Surrogate-model predictions

Pm-3m TbMg(100) on Pnma Pd3B(001)
functional: estimated r²SCAN+rVV10
work of separation W_sep: 3.5 J m-2